We used a machine-learned model to estimate what the named method would give for every value below; these are not calculations or measurements. Some random noise has been added.

We report the estimated r2SCAN segregation energy per dopant atom for substitutional Ge at the TiOs/Si(111) interface (remark: an idealized interface) as about 0.10 eV.
The estimated r2SCAN result for the interfacial dopant segregation energy of Be on a host lattice site at the interface that SiGe(001) forms with ZrNi2Ga (relaxed from COD 1522464) (remark: an idealized interface) is -1.43 eV.
The estimated r2SCAN functional places the interfacial dopant segregation energy for the Sc interstitial at the interface of Si(001) with an overlayer of NbRh3 (relaxed from COD 1539040) (remark: an idealized interface) at about -2.7 eV.
The estimated r2SCAN prediction for the solute segregation energy (energy with the dopant at its preferred interface site less that with it in the semiconductor) of an extra Pt atom between lattice sites at the interface of Cd on Si(001) (remark: an idealized interface) is -2.6 eV.
Next is the Ag interstitial at the boundary between Si(001) and a film of Cr (remark: an idealized interface), where estimated r2SCAN puts the segregation energy per dopant atom at about -1.65 eV.
Based on estimated r2SCAN, the segregation energy (minimum dopant energy over interface sites minus its energy within the semiconductor) for the YSe (relaxed from COD 1538958)/SiGe(001) interface with Sn on a host lattice site (remark: an idealized interface) is estimated at -0.1 eV.
The estimated r2SCAN data give the best-site segregation energy (interface minus semiconductor interior) for an interface between V2C and Si(001) containing Sn substituting for Si (remark: an idealized interface) as about -0.38 eV.
Estimated r2SCAN | the N-on-Ge substitution at the interface between Ti5Ge3 and Ge(001) (remark: an idealized interface) | interfacial dopant segregation energy | about -3.65 eV
Turning to a single Ru interstitial sitting between the PtSn (relaxed from COD 1539840) film and the Si(110) surface (remark: an idealized interface), the estimated r2SCAN bulk-to-interface segregation energy amounts to -1.6 eV.
Estimated r2SCAN predicts the interface segregation energy (lowest-energy interface site minus semiconductor bulk site) for an extra Ag atom between lattice sites at an interface site in the ScGe/Ge(001) stack (remark: an idealized interface) to be -0.8 eV.
